A fitted model's guesses for materials that may not exist (not first-principles results):

compound  space group  functional  ΔE to next VB (same spin) [eV]
MnSn2S3  Pnma  ML-r²SCAN+rVV10  0.018
Ba3ZnCoO6  C2/c  ML-r²SCAN+U  0.008
GdMg6BeZnNiO11  P1  ML-r²SCAN+U  0.353
SrCu4O8  P6222  ML-r²SCAN+U  0.006